# Estimates from a network trained on simulations for real and hypothetical materials

Q: What does ML-DD-RSH-CAM give for sulfur on the phosphorus site (SP) in CeFe4P12 in Im-3 (remark: further charges may be stable)?
A: The charge-state transition level (-1/0) referenced to the VBM is 0.92 eV.

Task: estimate the ML-r2SCAN with HSE06 band edges result for the fluorine self-interstitial (F_i) in AlF3 in R-3c (remark: further charges may be stable).
Answer: charge-state transition level (-1/0) referenced to the VBM 4.14 eV

Task: estimate the ML-hybrid DFT (HSE06) result for the arsenic self-interstitial (As_i) in CaSnAs2 in I-42d (remark: further charges may be stable).
Answer: charge-state transition level (-1/0) referenced to the VBM 0.63 eV

Task: estimate the ML-hybrid DFT (HSE06) result for arsenic on the selenium site (AsSe) in Bi4(P2Se6)3 in P-1 (remark: further charges may be stable).
Answer: charge-state transition level (-1/0) referenced to the VBM 0.64 eV

Q: What does ML-hybrid DFT (HSE06) give for In on As's site in BaMgAsF in P4/nmm (remark: further charges may be stable)?
A: The charge-state transition level (-1/0) referenced to the VBM is 1.44 eV.

Task: estimate the ML-hybrid DFT (HSE06) result for iron on the magnesium site (FeMg) in ordered Mg0.75Cd0.25Te in P-4m2 (remark: further charges may be stable).
Answer: charge-state transition level (-1/0) referenced to the VBM 2.34 eV

Q: What does ML-r2SCAN with HSE06 band edges give for Y-site Mn in Y2OS2 in P21/c, No. 14 (remark: further charges may be stable)?
A: The charge-state transition level (-1/0) referenced to the VBM is 1.13 eV.

Task: estimate the ML-r2SCAN with HSE06 band edges result for nitrogen on the indium site (NIn) in ordered In0.5Al0.5N in I-42d (remark: further charges may be stable).
Answer: charge-state transition level (-1/0) referenced to the VBM 2.23 eV

Q: What does ML-r2SCAN with HSE06 band edges give for yttrium on the thorium site (YTh) in AuAsThO6 in P-31c (remark: further charges may be stable)?
A: The charge-state transition level (-1/0) referenced to the VBM is 0.65 eV.

Task: estimate the ML-DD-RSH-CAM result for lithium on the germanium site (LiGe) in trigonal K2GeF6 (remark: further charges may be stable).
Answer: charge-state transition level (-1/0) referenced to the VBM 5.14 eV

Task: estimate the ML-hybrid DFT (HSE06) result for a hydrogen interstitial defect (H_i) in RbGaCr2O8 in C2/m (remark: further charges may be stable).
Answer: charge-state transition level (-1/0) referenced to the VBM 3.62 eV

Q: What does ML-DD-RSH-CAM give for nitrogen on the sulfur site (NS) in CaS in Fm-3m (remark: further charges may be stable)?
A: The charge-state transition level (-1/0) referenced to the VBM is 2.03 eV.